Rough figures, taken from calculations and perturbed at random.

According to approximate DFT-r2SCAN, the energy on the Ge site in the first atomic layer of Si0.5Ge0.5 relative to the main interface site for an interfacial In_Ge or In_Si defect in the Si0.5Ge0.5/Si(111) heterostructure (1.95 x 10^14 cm^-2) (remark: the alloy is an ordered stand-in) equals 0.1 eV.
The approximate DFT-HSE06 energy at the As site in bulk In0.5Ga0.5As relative to the main interface site for Se in place of As at the interface of In0.5Al0.5As on In0.5Ga0.5As(001) (1.44×10¹⁴ per cm²) is about -0.08 eV.
Evaluating the energy on the P site in the fourth atomic layer of InP relative to the main interface site for S in place of As or P at the interface of In0.5Ga0.5As on InP(001) (1.43×10¹⁴ per cm²) with approximate DFT-HSE06 gives about 0.06 eV.
For the interstitial site energy in the bulk-like region of AlAs, referenced to the main interfacial site for H_i at the AlAs/GaAs(001) heterointerface (1.56 x 10^14 cm^-2) (remark: a nearly equal site gives another shift), the approximate DFT-HSE06 value is -0.05 eV.
